Values estimated by a neural network for materials that may not exist (not calculations):

ML-HSE06 with spin–orbit coupling run on In0.1875Al0.6875Ga0.125N/In0.25Ga0.75N on AlN(0001) (remark: this method failed a lab check) finished: valence-band edge of In0.1875Al0.6875Ga0.125N above that of In0.25Ga0.75N = -0.59 eV
ML-HSE06 with spin–orbit coupling run on In0.75Al0.25As/In0.3125Ga0.6875As on GaSb(001) (remark: this method failed a lab check) finished: valence-band edge of In0.75Al0.25As above that of In0.3125Ga0.6875As = -0.30 eV
ML-HSE06 with spin–orbit coupling run on ZnS0.375Te0.625/In0.0625Al0.9375As0.75Sb0.25 on GaAs(110) (remark: this method failed a lab check) finished: valence-band edge of ZnS0.375Te0.625 above that of In0.0625Al0.9375As0.75Sb0.25 = -0.29 eV
ML-HSE06 with spin–orbit coupling run on Si0.5Ge0.5/Si0.3125Ge0.6875 (substrate: Si(110)) (remark: this method failed a lab check) finished: valence-band edge of Si0.5Ge0.5 above that of Si0.3125Ge0.6875 = -0.21 eV
ML-HSE06 with spin–orbit coupling run on In0.125Ga0.875As/In0.6875Ga0.3125As0.375P0.625 on GaAs(001) (remark: this method failed a lab check) finished: valence-band edge of In0.125Ga0.875As above that of In0.6875Ga0.3125As0.375P0.625 = 0.17 eV
ML-HSE06 with spin–orbit coupling run on Si0.9375Ge0.0625/Si (substrate: GaAs(001)) (remark: this method failed a lab check) finished: valence-band edge of Si0.9375Ge0.0625 above that of Si = 0.04 eV
ML-HSE06 with spin–orbit coupling run on Zn0.1875Cd0.125Mg0.6875S0.75Se0.25/In0.0625Al0.9375As0.9375P0.0625 (substrate: Si0.5Ge0.5(110)) (remark: this method failed a lab check) finished: valence-band edge of Zn0.1875Cd0.125Mg0.6875S0.75Se0.25 above that of In0.0625Al0.9375As0.9375P0.0625 = -1.64 eV
ML-HSE06 with spin–orbit coupling run on InP/In0.0625Al0.625Ga0.3125As on Ge(110) (remark: this method failed a lab check) finished: valence-band edge of InP above that of In0.0625Al0.625Ga0.3125As = 0.07 eV